CaGa$_{4}$Se$_{7}$ (C2/c, No. 15) was studied in ML-r2SCAN+rVV10, where its B$_{0}$ equals 35.5 GPa.
Within ML-HSE06 + SOC, the junction between In$_{0.0625}$Al$_{0.75}$Ga$_{0.1875}$As$_{0.75}$P$_{0.25}$ and AlAs, pseudomorphic on AlP(001) (remark: this method failed a lab check) is found to have a valence-band edge of In$_{0.0625}$Al$_{0.75}$Ga$_{0.1875}$As$_{0.75}$P$_{0.25}$ above that of AlAs of 0.05 eV.
Ba$_{6}$La$_{4}$GaPd$_{4}$ (Pmmm, No. 47) was studied in ML-DFT (r2SCAN), where its mean linear CTE at 300 K equals 15.4 ppm/K.
Within an ML model of a dielectric-dependent hybrid + SOC, the junction between NaTa$_{x}$Nb$_{1-x}$O$_{3}$ (x = 0.5) and Sr$_{x}$Ca$_{1-x}$HfO$_{3}$ (x = 0.5), pseudomorphic on SrTiO$_{3}$(001) (remark: this method failed a lab check) is found to have a conduction-band edge of Sr$_{0.5}$Ca$_{0.5}$HfO$_{3}$ above that of NaTa$_{0.5}$Nb$_{0.5}$O$_{3}$ of 2.44 eV.
Within ML-r2SCAN with HSE06 band edges, a Eu atom occupying a La lattice site (Eu$_\text{La}$) in LaCuOS (lanthanum copper oxysulfide) (P4/nmm, No. 129) (remark: further charges may be stable) is found to have a (0/-) CTL above the VBM of 1.06 eV.
LaCa4Au2 (P21/m) was studied in ML-DFT (r2SCAN), where its unscreened plasma frequency equals 2.13 eV.
Within ML-DFT (r2SCAN), Li$_{4}$Zn$_{3}$Ga$_{10}$Ir$_{2}$ (P3m1, No. 156) is found to have an unscreened plasma frequency of 4.46 eV.
GdSi$_{2}$/β-Ga$_{2}$O$_{3}$ (001) was studied in ML-DFT (r2SCAN), where its energy per unit interface area equals -2.01 J/m².
Within ML-DFT (r2SCAN), Ti$_{16}$Sn$_{7}$O$_{46}$(CO$_{2}$) (R$\bar{3}$m, No. 166) is found to have a m$_{h}$ of 4.0 m0.
Within ML-DFT (r2SCAN), ZrO$_{2}$ with a Zn$_{3}$Si metal gate (remark: a learned potential made the glass) is found to have an unrelaxed interfacial separation energy per unit area of 1.15 J/m².
amorphous Te-As-Se (21 at.% As and 8 at.% Se, balance Te) was studied in ML-r2SCAN+rVV10 (remark: a learned potential made the glass), where its E-modulus equals 18.5 GPa.
Hf$_{2}$Sc$_{3}$Ge$_{3}$ (P6$_{3}$/mcm, No. 193) was studied in ML-DFT (PBEsol), where its B$_{0}$ equals 109 GPa.
Within ML-HSE06 + SOC, Mg0.25Zn0.75O/AlN on Al0.625Ga0.375N(10−10) (remark: this method failed a lab check) is found to have a valence-band edge of Mg$_{0.25}$Zn$_{0.75}$O above that of AlN of 0.70 eV.
Within ML-r2SCAN with hybrid band edges, a Zn$_{0.6}$Dy$_{0.4}$O$_{1.2}$/monolayer MoSe$_{2}$ stack (remark: a learned potential made the glass; this method failed a lab check; 4f levels left out) is found to have a conduction-band edge of Zn$_{0.6}$Dy$_{0.4}$O$_{1.2}$ above that of MoSe$_{2}$ of 1.37 eV.
Within ML-r2SCAN+rVV10, amorphous Se-As-In-S (12 at.% As, 4 at.% In and 3 at.% S, balance Se) (remark: a learned potential made the glass) is found to have an E-modulus of 13.8 GPa.
Lu2HfO5 (Pnma) was studied in ML-DFT (r2SCAN), where its B$_{0}$ equals 174 GPa.
Within ML-DFT (r2SCAN), the (0001) surface of CaTh2C3 (P-3m1) is found to have an E$_{surf}$ of 0.82 J/m².
Within ML-r2SCAN+rVV10, amorphous ITZO (Sn:In:Zn = 72:23:5) (remark: a learned potential made the glass) is found to have a ΔE$_{form}$ of -1.75 eV per atom.
The (10$\bar{1}$0) surface plane of ZnLa$_{4}$Si$_{3}$O$_{13}$ (P6$_{3}$, No. 173) (from the bulk band edges) was studied in ML-hybrid DFT (HSE06), where its ionisation energy equals 7.41 eV.
Within ML-DFT (r2SCAN), amorphous aluminum tantalum gallium oxide (Ta/(Al+Ta+Ga) = 0.2, Ga/(Al+Ta+Ga) = 0.07) (remark: a learned potential made the glass) is found to have a predicted energy gap including band tails of 3.95 eV.
Within ML-DFT (r2SCAN), a dilute solid solution of hafnium in Y (yttrium) (P6$_{3}$/mmc, No. 194) is found to have a solution energy relative to the elemental solute of 0.67 eV.
Zn$_{3}$CrN$_{4}$ (I$\bar{4}$m2, No. 119) was studied in ML-r2SCAN, quasi-harmonic to first order, where its r²SCAN orientation-averaged coefficient of linear thermal expansion at 300 K equals 5.1 ppm/K.
the junction between In$_{x}$Al$_{1-x}$As (x = 0.3125) and In$_{x}$Ga$_{1-x}$As (x = 0.25), pseudomorphic on In$_{0.5625}$Al$_{0.4375}$P(001) was studied in ML-HSE06 + SOC (remark: this method failed a lab check), where its conduction-band edge of In$_{0.25}$Ga$_{0.75}$As above that of In$_{0.3125}$Al$_{0.6875}$As equals -0.59 eV.
LiNd$_{2}$VO$_{6}$ (C2/m, No. 12) was studied in ML-DFT (r2SCAN) (remark: 4f levels left out), where its predicted VBM–CBM gap equals 2.61 eV.
Within ML-hybrid DFT (HSE06), the (100) surface plane of La$_{6}$BO$_{6}$As$_{3}$ (Cmcm, No. 63) (from the bulk band edges) is found to have an ionisation energy of 3.20 eV.
Within ML-r2SCAN+rVV10, Nb$_{3}$Al$_{5}$Se$_{16}$O$_{46}$ (Cmcm, No. 63) is found to have a m$_{e}$* of 7.4 m0.
Na$_{3}$AgO$_{2}$ (110) (Ibam) covered by BaSnO$_{3}$ (110) (Pm$\bar{3}$m) was studied in ML-r2SCAN+rVV10 (remark: this method failed a lab check), where its work of separation equals 1.31 J/m².
The (100) surface plane of Be$_{3}$SiB$_{2}$ (Pnma, No. 62) was studied in ML-DFT (r2SCAN), where its WF equals 4.59 eV.
Within ML-DFT (r2SCAN), the (101) surface plane of YAg$_{16}$Ga$_{15}$Se$_{16}$S$_{16}$ (C2, No. 5) is found to have an E$_{surf}$ of 0.40 J/m².
Within ML-r2SCAN+rVV10, Co(0001) on B-ended NbB2(0001) (aluminium diboride structure) (remark: this method failed a lab check) is found to have a work of separation of 4.35 J/m².
Within ML-r2SCAN with HSE06's shift, amorphous P6Se87Te7 (remark: a learned potential made the glass; this method failed a lab check) is found to have a predicted Tauc-plot optical bandgap of 1.29 eV.
Within ML-r2SCAN+rVV10 with HSE06 band edges, AuAl$_{2}$ (111)/monolayer arsenene (remark: this method failed a lab check) is found to have an electron Schottky barrier of 0.64 eV.